A fitted model's guesses (not first-principles results):

ML-r2SCAN meta-GGA gives neutral V_{Sr} in strontium aluminate (SrAl2O4) (space group P4_2mc) (strontium-rich environment) a formation energy of 10.6 eV. ML-r2SCAN meta-GGA predicts that LaSn3 (space group P4mm) has a plasma frequency of 4.9 eV. ML-BEEF-vdW, on RPBE's structures predicts that MnFeCoSi(112) (space group P4_2/mmc) has an adsorption energy of N by BEEF-vdW of -0.8 eV. ML-r2SCAN meta-GGA predicts that OsNi2Ir3 (space group Im-3) has a bulk modulus of 321 GPa. ML-r2SCAN+rVV10 predicts that Nb2Cu3Pb7O15 (space group P1) has a mean lattice thermal conductivity with one isotope of each element at 300 K by the Boltzmann equation in r2SCAN of 1.3 W/(m K). ML-r2SCAN+rVV10 predicts that a Co(0001)/Ti2N(110) (anti-rutile type) stack (remark: this method failed a lab check) has a work of separation of 3.6 J/m². ML-r2SCAN+rVV10 gives amorphous Zr0.53Hf0.37Nb0.1Ox (remark: a learned potential made the glass) a Young's modulus of 137 GPa. ML-r2SCAN+rVV10 with HSE06 band edges gives the 1T-TaS2/1L-WSe2 contact (remark: this method failed a lab check) an electron barrier of 1.5 eV. ML-r2SCAN meta-GGA predicts that ScSb on amorphous Al2O3 (remark: a learned potential made the glass) has a unrelaxed work of separation of 1.5 J/m². ML-r2SCAN meta-GGA predicts that Sr2Zn4In3Ge (space group P-4m2) has a shear modulus of 22 GPa. ML-r2SCAN+U predicts that the (001) surface of Ba3NiSb2O9 (space group C2/c) (from the bulk band edges) has an ionization potential of 5.3 eV. ML-r2SCAN+rVV10 gives a Ti2N(210) (P4_2/mnm)/CdTe(110) (F-43m) junction (remark: this method failed a lab check) a work of separation of 1.8 J/m². ML-r2SCAN+rVV10 with HSE06 band edges predicts that Li_{Cd} in K2CdSiTeSe3 (space group Cm) (remark: further charges may be stable) has a transition level above valence band (0/-1) of 0.5 eV. ML-r2SCAN with hybrid band edges gives a GaN channel with a Ti0.8Al0.2O1.9 dielectric (remark: a learned potential made the glass; this method failed a lab check) an electron barrier of 0.8 eV. ML-r2SCAN meta-GGA predicts that Hf–Pb–Nb glass (67 at.% Hf, 29 at.% Pb and 4 at.% Nb) (remark: a learned potential made the glass; the modulus is about 15% above a fully relaxed glass's) has a Young's modulus of 78 GPa. ML-r2SCAN+rVV10 gives a SnO2(100) (P4_2/mnm)/GaS(0001) (P6_3/mmc) junction (remark: this method failed a lab check) a work of separation of 0.3 J/m².